rhombohedral In2MnBa2Si7 (space group #166) by ML-r2SCAN -> Im ε_inter at ħω = 1.25 eV 22.7